Estimated by a model fitted to DFT

Within ML-estimated r²SCAN+rVV10, a film of α-Pt2Si (100) on tetragonal silver aluminum sulfide (101) (remark: this method failed a lab check: work of separation) is found to have a W_sep of 1.31 J m-2.

a film of tetragonal HfSiS (001) on hexagonal rhenium (0001) was studied in ML-estimated r²SCAN+rVV10, where its W_sep equals 1.94 J m-2.

a film of cubic cobalt disilicide (111) on hexagonal lithium phosphide (0001) was studied in ML-estimated r²SCAN+rVV10 (remark: this method failed a lab check: work of separation), where its W_sep equals 0.92 J m-2.

Within ML-estimated r²SCAN+rVV10, Fd-3m LuRh2(100) on C2221 Y3TaO7(010) (remark: this method failed a lab check: work of separation) is found to have a W_sep of 2.37 J m-2.

a film of WC-type molybdenum phosphide (10-10) on monoclinic CuAl (001) was studied in ML-estimated r²SCAN+rVV10, where its W_sep equals 2.2 J m-2.

Within ML-estimated r²SCAN+rVV10, a film of tetragonal tin (100) on δ-NbN (100) is found to have a W_sep of 1.17 J m-2.

a film of tetragonal tellurium dioxide (110) on trigonal praseodymium oxysulfide (01-11) was studied in ML-estimated r²SCAN+rVV10, where its W_sep equals 0.83 J m-2.

a film of tetragonal palladium sulfide (001) on orthorhombic platinum dioxide (010) was studied in ML-estimated r²SCAN+rVV10, where its W_sep equals 1.21 J m-2.